Surrogate-model predictions

{"compound": "HfO2", "space_group": "Pca21", "system": "nearest-neighbour pair of a vacant Hf site and substitutional Y on the Hf site", "method": "ML-HSE06", "remark": "shallow levels aren't counted", "energy of the 0/-1 transition above the valence band top [eV]": 1.1}
{"compound": "HfSiO4", "space_group": "I41/amd", "system": "N on O's site next to interstitial vanadium (V, which isn't a vacancy)", "method": "surrogate HSE", "remark": "shallow levels aren't counted", "trap level Et − Ev (2−/1−) [eV]": 6.38}
{"compound": "4H-carborundum", "space_group": "P6_3mc", "system": "vanadium dopant on a silicon site paired with an antimony dopant on a carbon site", "method": "surrogate HSE06", "pair binding energy (E_F at midgap, energy cost of separating the pair) [eV]": 0.9}
{"compound": "Hf0.5Zr0.5O2 in hafnia's polar orthorhombic form, with Hf and Zr in alternate (001) planes", "system": "Y at a Zr site paired with an O interstitial", "method": "estimated HSE06", "binding energy for Y_Zr(-1) + O_i(-2) → Y_Zr–O_i(-3) [eV]": 0.11}
{"compound": "bixbyite Y2O3", "system": "F on O's site next to Mg on Y's site", "method": "ML-estimated HSE06", "energy released by the reaction F_O(+1) + Mg_Y(-1) → F_O–Mg_Y(0) [eV]": 0.66}
{"compound": "C", "space_group": "Fd-3m", "system": "single S atom replacing C immediately neighbouring an extra Mn atom between lattice sites", "method": "ML-predicted HSE06", "fixed-charge binding energy (q = 0) [eV]": 3.07}
{"compound": "TaN", "system": "Sc_Ta with a neighbouring V_Ta, WC-type", "method": "surrogate r2SCAN", "activation energy for migration [eV]": 3.57}
{"compound": "rutile GeO2", "space_group": "P42/mnm", "system": "nearest-neighbour configuration of a single H interstitial and one Mn atom in an interstitial position", "method": "ML-predicted HSE06", "energy lowering upon pairing, H_i(+1) + Mn_i(0) + e⁻ → H_i–Mn_i(0) [eV]": 0.67}